Al-Y-Si-Ti-O glass (cation ratio Al:Y:Si:Ti = 41:35:12:12) was studied in ML-DFT (r2SCAN) (remark: a learned potential made the glass), where its predicted gap with tail states equals 3.49 eV. Within ML-DFT (r2SCAN), amorphous SiO2/HfO2 with an oxide layer of 50% Al and 50% Mg (remark: a learned potential made the glass; this method failed a lab check; the HfO2 is largely crystalline) is found to have a threshold shift of -0.129 V. Within ML-r²SCAN+rVV10, KNaSiTe₃ [C2/m] is found to have a predicted band gap of 1.23 eV. a film of IrGe₄ (0001) on LaSb (100) was studied in ML-r²SCAN+rVV10 (remark: this method failed a lab check), where its work of separation equals 1.44 J/m². Within ML-DFT (r2SCAN), Ir₃PdHf₂ [Fmmm] is found to have a plasma frequency of 3.94 eV. IrRh₄Zr₅ [P4/mmm] was studied in ML-DFT (r2SCAN), where its plasma frequency equals 5.75 eV. Within ML-r²SCANh, PbTi₂Zr₂Ca₇Se₆O₁₀ [Pmc2₁] is found to have an electronic permittivity of 5.42. Within ML-r²SCAN with HSE06's shift, P-B-Na-Al-O glass (cation ratio P:B:Na:Al = 52:23:14:11) (remark: a learned potential made the glass; this method failed a lab check) is found to have a predicted Tauc gap of 7.56 eV. The (100) surface of Sr10Cu3PdRh [P2] was studied in ML-r²SCAN+rVV10, where its work function equals 2.66 eV. Within ML-DFT (r2SCAN), BaAlSiO4F [P-1] is found to have a hole mass of 6.4 m_e. AlGaN₂ (0001̄) contacted by HfB₂ was studied in ML-r²SCAN with HSE06 band edges (remark: this method failed a lab check), where its electron barrier equals 1.34 eV. Within ML-DFT (r2SCAN), MoGe₃₅C₃₆ [P3m1] is found to have a formation energy of 0.16 eV/atom. Ni2CoGeSe4 [P1] was studied in ML-hybrid DFT (HSE06), where its predicted band gap equals 0.45 eV. Within ML-DFT (r2SCAN), NbZn3 on Ga2AsSb(110) is found to have an interface energy of 0.93 J/m². Within ML-DFT (r2SCAN), Zr4C3In [P63/mcm] is found to have a mean linear thermal expansion at 300 K of 6.5 ppm/K. Within ML-r²SCAN+D4, potassium dihydrogen vanadate [P2₁] is found to have a shear modulus of 12.0 GPa.